Estimates for ideal, clean interfaces

## Pm-3m MgAu (110)/P6/mmm HfB2 (0001) interface
estimated r2SCAN+rVV10 results
W_sep: 3.42 J/m²

## Fddd TiGe2 (001)/Im-3m K (111) interface
estimated r2SCAN+rVV10 results
W_sep: 0.94 J/m²

## Fm-3m Ag (100)/P4/nmm PrOBr (001) interface
estimated r2SCAN+rVV10 results
remark: this method failed a lab check: work of separation
W_sep: 0.42 J/m²

## P-62m TaN (10-10)/Pm-3m K3OI (110) interface
estimated r2SCAN+rVV10 results
remark: this method failed a lab check: work of separation
W_sep: 0.64 J/m²

## Pmmn TaNi3(001) on Pnma Ni3B(010)
estimated r2SCAN+rVV10 results
W_sep: 5.33 J/m²

## Fd-3m YRh2 (100)/Cmcm ZrGe2 (021) interface
estimated r2SCAN+rVV10 results
W_sep: 3.12 J/m²

## Pm-3m MgPd (110)/P63/mmc Mg (10-11) interface
estimated r2SCAN+rVV10 results
W_sep: 1.95 J/m²

## R-3m KYS2 (0001)/P-3m1 SrMg2Bi2 (0001) interface
estimated r2SCAN+rVV10 results
W_sep: 0.51 J/m²

## P63/mmc NbSe2 (0001)/C2/m BaBiO3 (001) interface
estimated r2SCAN+rVV10 results
remark: this method failed a lab check: work of separation
W_sep: 0.45 J/m²

## P-6m2 InSe (0001)/P-3m1 CaMg2Bi2 (0001) interface
estimated r2SCAN+rVV10 results
W_sep: 0.33 J/m²

## I-42d CuInTe2(001) on F-43m NbRuSb(100)
estimated r2SCAN+rVV10 results
W_sep: 1.78 J/m²

## P6322 Ni3N(11-21) on Im-3m Mo(100)
estimated r2SCAN+rVV10 results
W_sep: 4.63 J/m²